ML estimates for materials that may not exist (not calculations)

Calculations on Ho3NTe3 (P-42m) with ML-r2SCAN+rVV10 yield an effective mass of holes of 0.47 m0.

Calculations on ScAlN2(110) [wurtzite (10-10)] on top of Dy2O2Te(103) with ML-r2SCAN+rVV10 with HSE06 band edges (remark: 4f levels left out) yield a valence band offset (ScAlN2 relative to Dy2O2Te) of -1.36 eV.

Calculations on Na3PSe3Te (R3c) with ML-DFT (r2SCAN) yield an effective mass of holes of 1.23 m0.

Calculations on the junction between Ba0.5Sr0.5ZrO3 and KNbO3 (substrate: PbSnO3(001)) with an ML model of a dielectric-dependent hybrid+SOC (remark: this method failed a lab check) yield a valence band offset (Ba0.5Sr0.5ZrO3 relative to KNbO3) of -0.63 eV.

With ML-r2SCAN+rVV10, we obtain for a neutral vacant Ag site (Va(Ag)) in Ag3Cs6SbTa2Te12 (Fddd) (Ag-rich) a formation energy E_f of 1.10 eV.

With ML-DFT (r2SCAN), we obtain for Mo2NiPt (Pmmm) an enthalpy of formation of -0.16 eV/atom.

Calculations on a vacant Bi site (Va(Bi)) in BiCsS2 (R-3m) (in the growth that favours it most) with ML-r2SCAN+rVV10 with HSE06 band edges (remark: further charges may be stable) yield a ΔH_f (E_F = E_VBM + E_g/2) of 1.81 eV.

Calculations on Zr5CSe5 (C2/m) with ML-DFT (r2SCAN) yield an intraband plasma frequency of 2.78 eV.

With ML-r2SCAN+U, we obtain for a (331) slab of F6ScU (Fm-3m) (from the bulk band edges) an IP of 4.42 eV.

With ML-HSE06, on the structure from r2SCAN+rVV10, we obtain for Rb10NpAu2Br10Cl3 (Imm2) an optical dielectric constant ε_∞ calculated with HSE06 of 2.63.

With ML-r2SCAN+U, we obtain for a (001) slab of Fe2O5W (P2_1/c) (from the bulk band edges) an IP of 5.59 eV.

With ML-r2SCAN+rVV10 with HSE06 band edges, we obtain for CuZn(110) on KCl(110) (rock salt structure) an n-type Schottky barrier of 2.99 eV.

Calculations on a Ge dopant on an Al site (Ge(Al)) in Al2Ca3P4 (C2/c) (in the growth that favours it most) with ML-r2SCAN with HSE06 band edges (remark: further charges may be stable) yield a ΔH_f (E_F = E_VBM + E_g/2) of 0.71 eV.

Calculations on a (110) slab of GdO6ScW (Pna2_1) with ML-r2SCAN+U+rVV10 yield a surface energy of 1.45 J/m2.

Calculations on the Ga_Ag + Ag_Ga antisite pair in Ag3Ga2P3 (Cmc2_1) (charge: 0) with ML-r2SCAN+rVV10 yield a close anti-site pair energy of 0.74 eV.

Calculations on a neutral vacant In site (Va(In)) in InSn (I4_1/a) (In-rich) with ML-DFT (r2SCAN) yield a formation energy E_f of 0.54 eV.